Machine-learning estimates, not calculations

We ran surrogate r2SCAN+rVV10 on CuPd (110)/N-ended TaN (0001) (tungsten carbide type) (remark: this method has passed no lab check, and failed one on pairs that react) and found that its interface separation energy is 2.56 J/m2. When P-6m2 MoP(0001) on R-3m KErTe2(0001) is calculated with surrogate r2SCAN+rVV10 (remark: this method failed a lab check: work of separation), the work of separation per unit area is 0.54 J/m2. We ran surrogate r2SCAN+rVV10 on Ba2ZrS4 (001) (I4/mmm) covered by Nb3Se4 (11-20) (P63/m) (remark: this method failed a lab check: work of separation) and found that its work of separation per unit area is 0.51 J/m2. When InSe (0001) (P63/mmc) covered by BeTe (110) (F-43m) is calculated with surrogate r2SCAN+rVV10, the work of separation per unit area is 0.17 J/m2. We ran surrogate r2SCAN+rVV10 on Cu3Al (021) (Pmmn) covered by CoSn2 (100) (I4/mcm) and found that its work of separation per unit area is 1.92 J/m2. When CoSi2 (111) (Fm-3m) covered by Ti3O (0001) (P-31c) is calculated with surrogate r2SCAN+rVV10, the work of separation per unit area is 4.42 J/m2. We ran surrogate r2SCAN+rVV10 on YZn (111) (Pm-3m) covered by TaNi3 (010) (Pmmn) and found that its work of separation per unit area is 4.06 J/m2. When SrSb2O6 (11-20) (P-31m) covered by TlI (010) (Cmcm) is calculated with surrogate r2SCAN+rVV10, the work of separation per unit area is 0.54 J/m2. When NaScO2 (10-14) (R-3m) covered by MgAu (100) (Pm-3m) is calculated with surrogate r2SCAN+rVV10 (remark: this method failed a lab check: work of separation), the work of separation per unit area is 1.48 J/m2. When Ba2BiSbO6 (11-20) (R-3) covered by SrZrO3 (001) (Pnma) is calculated with surrogate r2SCAN+rVV10, the work of separation per unit area is 2.28 J/m2. We ran surrogate r2SCAN+rVV10 on Pm-3m ZrRu(100) on Pnma NiSi(001) and found that its work of separation per unit area is 4.32 J/m2. We ran surrogate r2SCAN+rVV10 on SrCuAs (10-10) (P63/mmc) covered by TaN (100) (Fm-3m) (remark: this method failed a lab check: work of separation) and found that its work of separation per unit area is 1.25 J/m2. When Ga2O3 (100) (C2/m) covered by NiB (010) (Cmcm) is calculated with surrogate r2SCAN+rVV10 (remark: this method failed a lab check: work of separation), the work of separation per unit area is 1.26 J/m2. When Sm2O2Se (01-11) (P-3m1) covered by Bi (0001) (R-3m) is calculated with surrogate r2SCAN+rVV10 (remark: this method failed a lab check: work of separation), the work of separation per unit area is 0.24 J/m2. We ran surrogate r2SCAN+rVV10 on Os (10-10) (P63/mmc) covered by Sr3SnO (100) (Pm-3m) and found that its work of separation per unit area is 2.35 J/m2. We ran surrogate r2SCAN+rVV10 on PdCu3 (111) (Pm-3m) covered by PrMg2 (100) (Fd-3m) and found that its work of separation per unit area is 2.71 J/m2. We ran surrogate r2SCAN+rVV10 on ScGe2 (021) (Cmcm) covered by Ni2Si (100) (Pnma) and found that its work of separation per unit area is 3.19 J/m2. We ran surrogate r2SCAN+rVV10 on P4/mbm Nb3B2(111) on Fm-3m Fe3Si(111) and found that its work of separation per unit area is 4.74 J/m2. When TbMg (111) (Pm-3m) covered by LaNi2 (111) (Fd-3m) is calculated with surrogate r2SCAN+rVV10, the work of separation per unit area is 2.68 J/m2. We ran surrogate r2SCAN+rVV10 on Na2O (111) (Fm-3m) covered by AgCuS (001) (Cmcm) and found that its work of separation per unit area is 0.82 J/m2. When InSe (0001) (P63/mmc) covered by NiTe2 (0001) (P-3m1) is calculated with surrogate r2SCAN+rVV10 (remark: this method failed a lab check: work of separation), the work of separation per unit area is 0.35 J/m2. We ran surrogate r2SCAN+rVV10 on BeSiN2 (100) (Pna21) covered by MoO2 (101) (P42/mnm) (remark: this method failed a lab check: work of separation) and found that its work of separation per unit area is 3.05 J/m2. When Zr3GeO8 (101) (I-42m) covered by RuO2 (100) (P42/mnm) is calculated with surrogate r2SCAN+rVV10 (remark: this method failed a lab check: work of separation), the work of separation per unit area is 1.75 J/m2. When AgGaTe2 (110) (I-42d) covered by TiN (100) (Fm-3m) is calculated with surrogate r2SCAN+rVV10 (remark: this method failed a lab check: work of separation), the work of separation per unit area is 0.71 J/m2. When AlF3 (11-20) (R-3c) covered by Mo5Ge3 (110) (I4/mcm) is calculated with surrogate r2SCAN+rVV10 (remark: this method failed a lab check: work of separation), the work of separation per unit area is 0.7 J/m2. When Zr5Te6 (10-11) (P-3m1) covered by Co2MnSn (110) (Fm-3m) is calculated with surrogate r2SCAN+rVV10, the work of separation per unit area is 1.58 J/m2. When P4/nmm ZrSiSe(001) on Fd-3m LaNi2(100) is calculated with surrogate r2SCAN+rVV10, the work of separation per unit area is 1.44 J/m2. When MnBi (10-10) (P63/mmc) covered by La10Si8O3 (10-10) (P6/mmm) is calculated with surrogate r2SCAN+rVV10, the work of separation per unit area is 1.32 J/m2. We ran surrogate r2SCAN+rVV10 on NbAs (103) (I41md) covered by TbAs (100) (Fm-3m) and found that its work of separation per unit area is 1.08 J/m2. When Fm-3m HfO2(111) on Pmmm KAuO2(011) is calculated with surrogate r2SCAN+rVV10, the work of separation per unit area is 0.9 J/m2. When NbB2 (11-20) (P6/mmm) covered by Al (111) (Fm-3m) is calculated with surrogate r2SCAN+rVV10, the work of separation per unit area is 2.86 J/m2. When Fm-3m PtSn2(110) on I-42d CuGaSe2(110) is calculated with surrogate r2SCAN+rVV10 (remark: this method failed a lab check: work of separation), the work of separation per unit area is 0.63 J/m2.